* Ti2Fe3Sb2 (space group R3m, no. 160): ML-DFT-r2SCAN widest phonon gap 2 cm-1
* Bi2CoAlO6 (space group Cm, no. 8): ML-r²SCAN+U isochoric specific heat at 298 K 0.328 J/(g K)
* film of V3Sn on CdSe(0001): ML-r²SCAN with HSE06 band edges (remark: this method failed a lab check) hole barrier 1.77 eV
* ZrCd3 (space group Cmcm, no. 63): ML-DFT-r2SCAN mean sound speed 2.12 km/s
* MnIrO2 (space group R-3m, no. 166): ML-r²SCAN+U+rVV10 mean interband ε2 from 800 to 2500 nm 19.3
* Ca6Ir2Ag (space group Immm, no. 71): ML-DFT-r2SCAN states at Fermi level 0.517 per eV per atom
* In2WO6 (space group Pnnm, no. 58): ML-r²SCAN and HSE06 strongest infrared line 464 cm-1
* SrNiIn4O8 (space group R3m, no. 160): ML-DFT-r2SCAN r2SCAN gap without the coupling 0.81 eV
* Al2SnSe (space group I-42d, no. 122), T/K = 300: ML-r²SCAN+rVV10 lattice thermal conductivity (c) 12.3 W/(m K)
* Li2SeCl6 (space group R-3, no. 148): ML-r²SCAN+rVV10 elastic constant (C12) 12 GPa
* Zr8AsSeS8 (space group P3m1): ML-DFT-r2SCAN universal anisotropy index 1.13
* SrAlMoW (space group F-43m, no. 216): ML-DFT-r2SCAN interband ε2 (1.25 eV) 23.8